Machine-learning estimates, not calculations

We ran surrogate r2SCAN+rVV10 on rhombohedral Ni3C(11-23)/rhombohedral As(0001) and found that its work of separation is 1.75 J/m².
When antiperovskite Ti3AlN(100)/tetragonal ZrSiS(001) is calculated with surrogate r2SCAN+rVV10, the work of separation is 2.04 J/m².
We ran surrogate r2SCAN+rVV10 on cubic GaSb(110)/cuprite Cu2O(110) and found that its work of separation is 1.26 J/m².
When hexagonal Ti5Si3(10-11)/PuBr3-type DyCl3(010) is calculated with surrogate r2SCAN+rVV10 (remark: this method failed a lab check: work of separation), the work of separation is 1.31 J/m².
We ran surrogate r2SCAN+rVV10 on orthorhombic TiGe2(010)/cubic ThN(111) and found that its work of separation is 2.67 J/m².
We ran surrogate r2SCAN+rVV10 on P-6m2 WN(10-10) on P63mc CdSe(0001)A (remark: this method failed a lab check: work of separation) and found that its work of separation is 0.42 J/m².
When R-3m MgAl2Se4(0001) on R-3m TlSbTe2(0001) is calculated with surrogate r2SCAN+rVV10, the work of separation is 0.18 J/m².
When anti-ThCr2Si2-type Gd2BiO2(101)/trigonal HfTe2(0001) is calculated with surrogate r2SCAN+rVV10, the work of separation is 0.65 J/m².
When tetragonal CuInS2(110)/rhombohedral NaHoS2(10-14) is calculated with surrogate r2SCAN+rVV10, the work of separation is 0.66 J/m².
We ran surrogate r2SCAN+rVV10 on Pm-3m Cu3Au(111) on P-3m1 Ta2C(0001) and found that its work of separation is 4.22 J/m².
When cubic TiNiSn(100)/hexagonal CuAlO2(10-10) is calculated with surrogate r2SCAN+rVV10, the work of separation is 1 J/m².
We ran surrogate r2SCAN+rVV10 on Pm-3m BaNbO3(110) on I-42d CuInSe2(103) (remark: this method failed a lab check: work of separation) and found that its work of separation is 1.14 J/m².
When cubic SrHg(100)/orthorhombic ZrGe2(001) is calculated with surrogate r2SCAN+rVV10, the work of separation is 1.69 J/m².
When cubic DyH2(110)/hexagonal ZrNi3(0001) is calculated with surrogate r2SCAN+rVV10, the work of separation is 2.45 J/m².
When P6/mmm YCu5(10-10) on P63mc ZnO(11-20) is calculated with surrogate r2SCAN+rVV10 (remark: this method failed a lab check: work of separation), the work of separation is 2.41 J/m².
We ran surrogate r2SCAN+rVV10 on hexagonal LiPd(10-10)/tetragonal Mo2B(211) and found that its work of separation is 3.69 J/m².
When hexagonal NiAs(10-10)/fcc Rh(111) is calculated with surrogate r2SCAN+rVV10, the work of separation is 3.04 J/m².
We ran surrogate r2SCAN+rVV10 on cubic LaMg2(100)/CsCl-type HoHg(111) and found that its work of separation is 2.14 J/m².
We ran surrogate r2SCAN+rVV10 on rhombohedral LiPb(11-20)/tetragonal Ir3Si(101) and found that its work of separation is 2.53 J/m².
We ran surrogate r2SCAN+rVV10 on Pmn21 WTe2(001) on R-3m ScAlCO(01-12) (remark: this method failed a lab check: work of separation) and found that its work of separation is 0.48 J/m².
When monoclinic Pd7Se2(001)/orthorhombic Ge2ON2(100) is calculated with surrogate r2SCAN+rVV10 (remark: this method failed a lab check: work of separation), the work of separation is 2.3 J/m².
When trigonal CaSb2O6(10-12)/tetragonal ZrO2(001) is calculated with surrogate r2SCAN+rVV10, the work of separation is 1.75 J/m².
We ran surrogate r2SCAN+rVV10 on orthorhombic Cu3Sn(100)/rhombohedral MoS2(0001) (remark: this method failed a lab check: work of separation) and found that its work of separation is 0.45 J/m².
When Fm-3m Au(100) on F-43m GaAs(110) is calculated with surrogate r2SCAN+rVV10 (remark: this method failed a lab check: work of separation), the work of separation is 1.41 J/m².